crystal, space group, functional, energy of fluorine adsorption with the regularized-restored SCAN (r²SCAN) functional [eV]
ordered GeTe0.2S0.8 (010), "P2_1/c, monoclinic", ML-DFT-r2SCAN, 0.0